Neural-network predictions for real and hypothetical materials

CuMgO2 in C2/m | ML-r²SCAN | elastic constant C33: 265 GPa
Zn₄AlNi in C2/m | ML-r²SCAN | elastic constant C33: 183 GPa
Sr3AgSi2 in Pnma | ML-r²SCAN | elastic constant C33: 59 GPa
Re₄NiAg in Cmcm | ML-r²SCAN | elastic constant C33: 438 GPa